Surrogate-model predictions

crystal	symmetry	case	functional	result
tetragonal SrTiO3	-	Ge_Ti-Mn_i complex	estimated HSE06	stabilization energy of the pair in Ge_Ti(0) + Mn_i(0) → Ge_Ti–Mn_i(0) 0.02 eV
zinc-blende GaAs	-	O on As's site next to Ti on Ga's site	ML-estimated HSE06	binding energy of the -1 complex 0.75 eV
α-Al2O3	R-3c	Si on O's site next to interstitial Cu	estimated HSE06	binding energy associated with Si_O(+1) + Cu_i(+1) → Si_O–Cu_i(+2) 1.02 eV
cubic In2O3	-	Sc-on-In substitution adjacent to an interstitial Cr atom	ML-estimated HSE06	association energy for Sc_In(0) + Cr_i(+2) → Sc_In–Cr_i(+2) 0.32 eV
4H-SiC	-	Bi on Si's site next to Si on C's site	ML-predicted HSE06	energy gain upon Bi_Si(+1) + Si_C(+1) → Bi_Si–Si_C(+2) -0.06 eV
zinc-blende SiGe	-	Se at a Si site paired with Sn in place of one Ge atom, an ordered alloy	ML-HSE06	binding energy (attraction positive) for Se_Si(+2) + Sn_Ge(0) → Se_Si–Sn_Ge(+2) 0.19 eV
rock-salt MgO	-	B_Mg-Cu_i complex	ML-predicted HSE06	defect-pair binding energy for B_Mg(+1) + Cu_i(+1) → B_Mg–Cu_i(+2) 0.96 eV
β-Ga2O3	-	complex of a Li atom occupying a Ga site and a N atom at an interstitial site	estimated HSE06	binding energy (positive if they attract) (Li_Ga(+1) + N_i(+2) → Li_Ga–N_i(+3)) 1.81 eV
cubic BN	-	As_B-N_B pair	ML-HSE06	binding energy (positive if they attract) (As_B(+2) + N_B(+1) → As_B–N_B(+3)) -1.24 eV
alpha-SnO	P4/nmm	substitutional Si on the O sublattice paired with Te at an O site	ML-estimated HSE06	defect-pair binding energy for Si_O(0) + Te_O(0) → Si_O–Te_O(0) 0.55 eV
silicon	-	S substituting for Si paired with a Li atom at an interstitial site	ML-HSE06	neutral complex dissociation energy 0.78 eV
monoclinic HfO2	P21/c	Ca-on-Hf substitution in the first coordination shell of the Fe interstitial	ML-predicted HSE06	binding energy (positive if they attract) (between neutral defects) 5.02 eV
monoclinic ZrO2	-	Na on Zr's site next to a vacancy of Zr	ML-predicted HSE06	fixed-charge binding energy for Na_Zr(-3) + v_Zr(-4) → Na_Zr–v_Zr(-7) -1.45 eV
germanium	-	interstitial Na in the first coordination shell of one O atom in an interstitial position	ML-estimated HSE06	association energy for Na_i(+1) + O_i(0) → Na_i–O_i(+1) 0.37 eV
anatase TiO2	I41/amd	Na_Ti-Cu_i complex	surrogate HSE06	binding energy (positive if they attract) (Fermi level at the host's own trapped hole's level) -0.13 eV
zinc-blende InP	-	Cl substituting for P and an interstitial Cu atom side by side	estimated HSE06	binding energy, neutral complex from neutral partners 0.29 eV